# Neural-network predictions for real and hypothetical materials

formula & symmetry & functional & static relative permittivity \\
\hline
Ba3NaBe4Si4B5O23 & P21 & ML-r²SCAN & 8.5 \\
tetragonal MgSb$_2$O$_4$ & #135 & ML-HSEsol & 8.9 \\
monoclinic TmN (thulium mononitride) & #12 & ML-PBEsol+U & 60.2 \\
orthorhombic RbBaTiAsO$_6$ & #36 & ML-r²SCAN & 20.1 \\
Ag3InHfO5 & P31m & ML-r²SCAN & 11.8 \\
hexagonal SrGaAsS & #186 & ML-HSE06 & 12.2 \\
Ca2YbSb2H2BrO9 & I-4 & ML-r²SCAN+rVV10 and HSE06 & 13.5 \\
monoclinic Zn$_4$HfN$_4$ & #13 & ML-r²SCAN & 21.1 \\
MgCdO2 & R-3m & ML-HSEsol & 13.9 \\
tetragonal HoSeF & #129 & ML-r²SCAN & 17.2 \\
Hf2(CH3)2(CH4) & P21/c & ML-r²SCANh & 8.5 \\
rhombohedral Al$_4$SnSe$_8$ & #160 & ML-HSEsol & 12.2 \\